compound, method, remark, electron injection barrier [eV]
CaSn3 on a BP(001) substrate, ML-r2SCAN with HSE06 band edges, this method failed a lab check, 0.92
PtIn2 on GaN(0001), ML-r2SCAN with HSE06 band edges, this method failed a lab check, 0.93